Compound  Space group  Functional  V/N [Å³ per atom]
Tm2NbH9Ir3  Cmcm  ML-DFT-r2SCAN  9.4
Ti11ReSn6  Pm-3  ML-DFT-r2SCAN  19